A fitted model's guesses

At the ML-r2SCAN+rVV10 level, Li$_{5}$AsTe$_{3}$ [Pnma] shows a volume of 22.5 Å³ per atom.
At the ML-r2SCAN level, Rh$_{4}$RuZn$_{3}$ [Pmmm] shows a volume of 13.4 Å³ per atom.
According to ML-r2SCAN+rVV10, RbNaSe [Pnma] has a volume of 29.8 Å³ per atom.
According to ML-r2SCAN, Zr$_{8}$B$_{3}$TeC$_{3}$N$_{4}$ [P-3m1] has a volume of 12.4 Å³ per atom.
According to ML-r2SCAN+rVV10, AsN$_{3}$ [R-3c] has a volume of 11.1 Å³ per atom.
According to ML-r2SCAN, Mg$_{3}$AgS$_{4}$ [Pm-3m] has a volume of 17.7 Å³ per atom.
At the ML-r2SCAN level, Ga$_{2}$MgSr [Pnma] shows a volume of 24.5 Å³ per atom.
At the ML-r2SCAN+rVV10 level, AgCd2GaS4 [Pmn21] shows a volume of 23.2 Å³ per atom.